Estimated by a model fitted to DFT

Calculations on Pm-3m AuZn(111) on F-43m AlSb(111)B with estimated r2SCAN+rVV10 (remark: this method failed a lab check: work of separation) yield an interfacial work of separation of 1.8 J/m2. Calculations on a film of Al(111) on Al-terminated Ti2AlC(0001) (211 MAX structure) with estimated r2SCAN+rVV10 (remark: this method has passed no lab check, and failed one on pairs that react) yield an interfacial work of separation of 2.1 J/m2. Calculations on TaSb2(10-1) deposited on PbCl2(001) with estimated r2SCAN+rVV10 (remark: this method failed a lab check: work of separation) yield an interfacial work of separation of 0.3 J/m2. Calculations on CoGe2(111) deposited on SrPd2(100) with estimated r2SCAN+rVV10 yield an interfacial work of separation of 2.5 J/m2. With estimated r2SCAN+rVV10, we obtain for VP(10-10) deposited on NaN3(11-20) (remark: this method failed a lab check: work of separation) an interfacial work of separation of 0.3 J/m2. Calculations on P-3m1 Ge2Sb2Te5(0001) on Fm-3m MgO(100) with estimated r2SCAN+rVV10 yield an interfacial work of separation of 0.3 J/m2. Calculations on tetragonal PbTiO3(100) deposited on PbS(110) with estimated r2SCAN+rVV10 yield an interfacial work of separation of 0.8 J/m2. With estimated r2SCAN+rVV10, we obtain for Mg(0001) on MgTiO3(10−14) (ilmenite structure) (remark: this method failed a lab check: a work of adhesion's change between two substrates) an interfacial work of separation of 0.9 J/m2.